crystal, space group, method, ε_∞
Lu2ZrTi7NiO21, "Cm, #8", "ML-HSE06, on the structure from r²SCAN", 5.48